Surrogate-model predictions

CrSBr(001) (Pmmn)/SnO₂(110) (P4₂/mnm) interface by surrogate r2SCAN+rVV10 -> W_sep 0.26 J m⁻²
La₂O₃(0001) (P3̄m1)/Te₂O₅(100) (P2₁) interface by surrogate r2SCAN+rVV10 -> W_sep 1.23 J m⁻²
PbSe(111) (Fm3̄m)/Al₅C₃N(0001) (P6₃/mmc) interface by surrogate r2SCAN+rVV10 -> W_sep 0.42 J m⁻²
I-42d SiO2(101) on Pbcn AlTaO4(010) by surrogate r2SCAN+rVV10 -> W_sep 2.56 J m⁻²
WC(101̄1) (P6̄m2)/PrSF(001) (P4/nmm) interface by surrogate r2SCAN+rVV10 (remark: this method failed a lab check: work of separation) -> W_sep 2.03 J m⁻²
Ta₄N₅(100) (I4/m)/NaBr(110) (Fm3̄m) interface by surrogate r2SCAN+rVV10 (remark: this method failed a lab check: work of separation) -> W_sep 0.69 J m⁻²
Ti₅Al₂C₃(0001) (R3̄m)/LaZn₅(101̄0) (P6/mmm) interface by surrogate r2SCAN+rVV10 -> W_sep 3.27 J m⁻²
Pmmn RuB2(110) on Cmc21 Bi2SiO5(110) by surrogate r2SCAN+rVV10 (remark: this method failed a lab check: work of separation) -> W_sep 1.81 J m⁻²
Co₂MnGa(100) (Fm3̄m)/Sr₃Ti₂O₇(001) (I4/mmm) interface by surrogate r2SCAN+rVV10 (remark: this method failed a lab check: work of separation) -> W_sep 1.68 J m⁻²
NiSi₃P₄(101) (I4̄2m)/GeO₂(101̄0) (P3₁21) interface by surrogate r2SCAN+rVV10 -> W_sep 2.45 J m⁻²
Ni₂In₃(0001) (P3̄m1)/NbB₂(101̄1) (P6/mmm) interface by surrogate r2SCAN+rVV10 -> W_sep 1.9 J m⁻²
Nb₃Ge(111) (Pm3̄n)/CuMnAs(100) (P4/nmm) interface by surrogate r2SCAN+rVV10 -> W_sep 3.16 J m⁻²